Estimates for ideal, clean interfaces

formula	method	remark	result
full-Heusler Co2FeAl(111) grown on α-Th(111)	ML-estimated r2SCAN+rVV10	-	ideal work of separation (W_sep) 4.2 J/m^2
hexagonal NdGa2(10-11) grown on hexagonal MoP(10-11)	ML-estimated r2SCAN+rVV10	-	ideal work of separation (W_sep) 2.8 J/m^2
tetragonal CrO2(101) grown on monazite-type LaVO4(011)	ML-estimated r2SCAN+rVV10	this method failed a lab check: work of separation	ideal work of separation (W_sep) 1 J/m^2
P63mc AlN(11-20) on Pnma LaBO3(101)	ML-estimated r2SCAN+rVV10	-	ideal work of separation (W_sep) 1.4 J/m^2
Cmce KO(010) on I4/mmm Ca4As2O(001)	ML-estimated r2SCAN+rVV10	-	ideal work of separation (W_sep) 1 J/m^2
Cmcm TiSi2(010) on Fm-3m BaTe(100)	ML-estimated r2SCAN+rVV10	this method failed a lab check: work of separation	ideal work of separation (W_sep) 1 J/m^2
R-3c IrF3(01-12) on I41/a BaMoO4(101)	ML-estimated r2SCAN+rVV10	-	ideal work of separation (W_sep) 0.5 J/m^2
Pmn21 TaIrTe4(001) on P63/mmc V2AlC(0001)	ML-estimated r2SCAN+rVV10	-	ideal work of separation (W_sep) 1.9 J/m^2
hexagonal Ru(0001) grown on orthorhombic LaFeO3(110)	ML-estimated r2SCAN+rVV10	this method failed a lab check: work of separation	ideal work of separation (W_sep) 1.5 J/m^2
Fe(110) in contact with BaF2(111) (fluorite structure)	ML-estimated r2SCAN+rVV10	this method failed a lab check: a work of adhesion's change between two substrates	separation work 0.7 J/m^2
tetragonal Zr2Si(101) grown on hexagonal MoSe2(0001)	ML-estimated r2SCAN+rVV10	this method failed a lab check: work of separation	ideal work of separation (W_sep) 1 J/m^2
TiSi2(010) (Cmcm) grown on tetragonal FePd(001)	ML-estimated r2SCAN+rVV10	-	ideal work of separation (W_sep) 4.5 J/m^2